According to ML-DFT-r2SCAN, BaZrOSe2 (space group C2) has a mean electron mass of 0.52 m_e.